Estimates for ideal, clean interfaces

Formula; Method; Remark; Work of separation [J/m²]
hexagonal Tc(10-10)/monoclinic BiSe2(10-1) junction; estimated r2SCAN+rVV10; this method failed a lab check: work of separation; 2.97
diamond-type C(111)/Na(110) interface; estimated r2SCAN+rVV10; this method failed its lab check; 0.88
cubic VN(100)/tetragonal SnF4(001) junction; estimated r2SCAN+rVV10; this method failed a lab check: work of separation; 0.89
tetragonal TiGa3(101)/monoclinic HfO2(11-1) junction; estimated r2SCAN+rVV10; this method failed a lab check: work of separation; 1.12
cubic Mg2Ge(111)/tetragonal Nd2O2Te(103) junction; estimated r2SCAN+rVV10; -; 0.83
cubic ZrMo2(111)/hexagonal WS2(0001) junction; estimated r2SCAN+rVV10; this method failed a lab check: work of separation; 1.84
orthorhombic Ag3Sn(001)/cubic YSb(100) junction; estimated r2SCAN+rVV10; -; 1
cubic TiC(100)/rhombohedral Sr3V2O8(01-12) junction; estimated r2SCAN+rVV10; this method failed a lab check: work of separation; 0.74
tetragonal WSi2(101)/tetragonal PdHg(110) junction; estimated r2SCAN+rVV10; -; 2.56
Pm-3m Ti3AlC(100) on Fm-3m Pd(100); estimated r2SCAN+rVV10; -; 4.6
cubic TiIr3(100)/hexagonal AlB2(10-12) junction; estimated r2SCAN+rVV10; -; 5.19
orthorhombic K2PtS2(011)/orthorhombic BaMgF4(010) junction; estimated r2SCAN+rVV10; -; 0.61